Task: estimate the ML-DFT-r2SCAN result for BiIrAs(100) (P2_13, no. 198).
Answer: H adsorption energy (r2SCAN) -0.4 eV

Q: What does ML-DFT-r2SCAN give for HfZr3Tl8Te12S48 (R-3m)?
A: The estimated VBM–CBM gap is 1.3 eV.

Q: What does ML-DFT-r2SCAN give for a single copper impurity atom in Pd?
A: The impurity solution energy relative to its pure element is -0.2 eV.

Q: What does ML-DFT-r2SCAN give for Ga6RhTi5 (Immm, no. 71)?
A: The G-modulus is 75 GPa.

Q: What does an ML model of a dielectric-dependent hybrid+SOC give for the LaSc0.25Ga0.75O3–KNbO3 heterointerface (substrate: SrTiO3(001)) (remark: this method failed a lab check)?
A: The barrier height for holes going from LaGa0.75Sc0.25O3 to KNbO3 is 0.0 eV.

Task: estimate the ML-HSE06+SOC result for Cd0.125Zn0.875O/In0.25Al0.75N on GaN(0001) (remark: this method failed a lab check).
Answer: barrier height for holes going from Cd0.125Zn0.875O to In0.25Al0.75N 0.3 eV

Task: estimate the ML-DFT-r2SCAN result for Pb7Cl2F12 (P6_3mc, no. 186).
Answer: hole effective mass 6 mₑ

Task: estimate the ML-r²SCAN+U+rVV10 result for Fe2O3(01-12) (R-3c, no. 167).
Answer: E_vac − E_VBM 6.1 eV

Q: What does ML-DFT-r2SCAN give for the (001) surface of LaBaAsO (P4/nmm) (from the bulk band edges)?
A: The E_vac − E_VBM is 2.8 eV.

Q: What does ML-DFT-r2SCAN give for H in the Ni matrix (T = 650 K)?
A: The ΔG_seg at grain boundaries is -0.3 eV.

Task: estimate the ML-DFT-r2SCAN result for a Mn electrode on SiO2 (remark: a learned potential made the glass).
Answer: work of separation with slabs frozen at the interface geometry 1.4 J/m^2

Task: estimate the ML-r²SCAN+rVV10 result for GeS (I-43m, no. 217).
Answer: estimated VBM–CBM gap 1.3 eV

Task: estimate the ML-DFT-HSE06 result for TaSnRhO6 (P-1, no. 2).
Answer: estimated VBM–CBM gap 2.9 eV

Task: estimate the ML-DFT-r2SCAN result for Rb3Na4Ac3Hf2F24 (P-31c).
Answer: estimated VBM–CBM gap 7.4 eV

Q: What does ML-r²SCAN with HSE06 band edges give for HfRu on β-Ga2O3(100) (remark: this method failed a lab check)?
A: The Schottky barrier height for electrons is 0.1 eV.

Task: estimate the ML-r²SCAN+rVV10 result for the (11-20) surface of Tl3InS2 (R3m).
Answer: surface energy 0.4 J/m^2

Q: What does ML-DFT-r2SCAN give for Cu8O3 (C2/m, no. 12)?
A: The estimated VBM–CBM gap is 0.0 eV.

Q: What does an ML model of a learned potential give for amorphous As oxynitride with 23% N?
A: The density is 3.9 g cm⁻³.

Task: estimate the ML-r²SCAN+rVV10, quasi-harmonic to first order result for In2Li4Zr3 (P4/nmm, no. 129).
Answer: r2SCAN-calculated average linear thermal expansivity at T = 300 K 17 ppm/°C

Q: What does ML-r²SCAN+U give for Fe2Ga3Al9B6O30 (P222_1, no. 17)?
A: The average linear thermal expansivity at T = 300 K is 4 ppm/°C.

Q: What does ML-DFT-r2SCAN give for CaAg on Ge(110)?
A: The energy per unit interface area is -0.5 J/m^2.

Task: estimate the ML-r²SCAN+rVV10 result for KMg23ON7F24 (P4mm).
Answer: formation energy from the elements -3.0 eV atom⁻¹

Task: estimate the ML-r²SCAN+rVV10 result for Ba10H10AgN3O5 (P-1, no. 2).
Answer: hole effective mass 4 mₑ

Task: estimate the ML-r²SCAN with HSE06 band edges result for a vacancy on the S sublattice in SnRbPS4 (P2_1/c, no. 14) (in the growth regime where the defect forms most readily) (remark: further charges may be stable).
Answer: formation energy (EF = Eg/2) 0.7 eV